LaPtAl2Ga (I4mm) was studied in ML-r2SCAN, where its minimum Drude plasma frequency over polarization directions equals 4.3 eV.
Pb4SbGaTe2 (P-6m2) was studied in ML-r2SCAN, where its minimum Drude plasma frequency over polarization directions equals 1.8 eV.
Within ML-r2SCAN, Ti3Sb (Pm-3n) is found to have a minimum Drude plasma frequency over polarization directions of 2.7 eV.
Within ML-r2SCAN, Ir4Y3Si (I4/mmm) is found to have a minimum Drude plasma frequency over polarization directions of 2.8 eV.
Pt6Cu5Al (Cmmm) was studied in ML-r2SCAN, where its minimum Drude plasma frequency over polarization directions equals 5.9 eV.
Within ML-r2SCAN, Mg2Cu5Si3Au4 (C2/m) is found to have a minimum Drude plasma frequency over polarization directions of 4.5 eV.
Within ML-r2SCAN, Sr2Mn3Co4Ag3As4 (P1) is found to have a minimum Drude plasma frequency over polarization directions of 1.3 eV.
Zr5Ga2Sn (I4/mcm) was studied in ML-r2SCAN, where its minimum Drude plasma frequency over polarization directions equals 2.1 eV.
Within ML-r2SCAN, NbRh5Al (R32) is found to have a minimum Drude plasma frequency over polarization directions of 3.9 eV.
La3Mg7Zn4 (C2/m) was studied in ML-r2SCAN, where its minimum Drude plasma frequency over polarization directions equals 2.4 eV.
Within ML-r2SCAN, Ni5Ga2Sn (I4/mmm) is found to have a minimum Drude plasma frequency over polarization directions of 3.9 eV.
Within ML-r2SCAN, Fe8Ni5Ir9Rh7 (I4/m) is found to have a minimum Drude plasma frequency over polarization directions of 2.7 eV.
Sr3Rh2Sb4 (C2/m) was studied in ML-r2SCAN+rVV10, where its minimum Drude plasma frequency over polarization directions equals 1.4 eV.
Within ML-r2SCAN, NCrFe (Imma) is found to have a minimum Drude plasma frequency over polarization directions of 1.8 eV.
Within ML-r2SCAN, Ba5MgCo6 (Immm) is found to have a minimum Drude plasma frequency over polarization directions of 1.0 eV.
WRh (Cmmm) was studied in ML-r2SCAN, where its minimum Drude plasma frequency over polarization directions equals 6.1 eV.